Output of a DFT surrogate (not calculations):

| crystal | functional | remark | result |
|---|---|---|---|
| interface between SnMo and a-Al₂O₃ | ML-r²SCAN | a learned potential made the glass | ideal work of separation with unrelaxed surfaces 0.4 J/m² |
| amorphous B55Al24Ba21 oxide | ML-r2SCAN with HSE06's shift | a learned potential made the glass; this method failed a lab check | estimated band gap energy by the Tauc method 6.5 eV |